Machine-learning estimates, not calculations

When Pnma HfSi(001) grown on Pnma SrZnO$_{2}$(001) is calculated with surrogate r²SCAN+rVV10 (remark: this method failed a lab check: work of separation), the work of separation is 1.81 J/m².

We ran surrogate r²SCAN+rVV10 on Im$\bar{3}$m Cs(111) grown on P6$_{3}$mc CdS(0001)B (remark: this method failed a lab check: work of separation) and found that its work of separation is 1.2 J/m².

We ran surrogate r²SCAN+rVV10 on F$\bar{4}$3m CdS(100) grown on F$\bar{4}$3m ZnTe(100) and found that its work of separation is 1.48 J/m².

When R$\bar{3}$m B$_{13}$C$_{2}$(0001) grown on Amm2 BaTiO$_{3}$(100) is calculated with surrogate r²SCAN+rVV10 (remark: this method failed a lab check: work of separation), the work of separation is 2.59 J/m².

We ran surrogate r²SCAN+rVV10 on P4/nmm TmOI(001) grown on I$\bar{4}$2d ZnSnP$_{2}$(110) and found that its work of separation is 0.25 J/m².

We ran surrogate r²SCAN+rVV10 on C2/c Cu$_{6}$Sn$_{5}$(100) grown on R$\bar{3}$m PdCoO$_{2}$(0001) and found that its work of separation is 3.67 J/m².

We ran surrogate r²SCAN+rVV10 on P4/mmm FeNi(001) grown on Fm$\bar{3}$m TiN(100) and found that its work of separation is 2.98 J/m².

When P42/mnm MoO2(001) on P-3m1 PdTe2(0001) is calculated with surrogate r²SCAN+rVV10, the work of separation is 1.03 J/m².

We ran surrogate r²SCAN+rVV10 on P42/mnm IrO2(101) on Fm-3m Ir(100) and found that its work of separation is 3.53 J/m².

When P6$_{3}$mc MoN(10$\bar{1}$0) grown on P$\bar{4}$m2 AlGaAs$_{2}$(001) [zincblende (100)] is calculated with surrogate r²SCAN+rVV10 (remark: this method failed a lab check: work of separation), the work of separation is 1.35 J/m².

We ran surrogate r²SCAN+rVV10 on C2/m Ni$_{3}$Sn$_{4}$(20$\bar{1}$) grown on P4/mmm MnPd(110) and found that its work of separation is 2.76 J/m².

When Pm$\bar{3}$m LaAlO$_{3}$(110) grown on P2$_{1}$/c LaTaO$_{4}$(100) is calculated with surrogate r²SCAN+rVV10, the work of separation is 1.61 J/m².